# Machine-learning estimates for real and hypothetical materials

We ran ML-r²SCAN on tetragonal MgBeSn₂As₄ in #82 (remark: without LO-TO splitting) and found that its top optical phonon is 460 cm-1. We ran ML-r²SCAN on amorphous Ge₁₈P₇Se₃₂Te₄₃ (remark: a learned potential made the glass) and found that its static dielectric constant is 16. When Si vacancy hopping in orthorhombic LaNiSi₂ in #63 (path: the easiest) is calculated with ML-r²SCAN on a learned potential's paths, the migration barrier is 1.6 eV. When the M′-fergusonite-structured YTaO₄(1̄11)–AgMg(110) interface is calculated with ML-r²SCAN+rVV10 with HSE06 band edges, the electron barrier is 1.1 eV. When rhombohedral Ba₈PdAu₃ in #166 is calculated with ML-r²SCAN+rVV10, the energy of formation is -0.5 eV/atom. We ran an ML model of the study of adsorption in HSE06+D4 (starting from r²SCAN's structures) on the (101) surface of CaAg3Al3 in Immm and found that its adsorption energy of C by HSE06+D4 is 2.9 eV. When cubic YFe in #221 is calculated with ML-r²SCAN, quasi-harmonic to first order, the mean linear thermal expansion at 300 K by r2SCAN is 13 10⁻⁶/K. We ran ML-r²SCAN on triclinic Ba₃ZrO₅ in #2 and found that its estimated band gap is 3.4 eV.